Estimated by a model fitted to DFT

* tetragonal ZrO2, Au(i) carrying total charge +3: ML-HSE06 diffusion barrier 2.36 eV
* GeO2 in P3121, C in interstitial configuration in charge state -2, α-quartz: ML-predicted HSE06 migration enthalpy 1.79 eV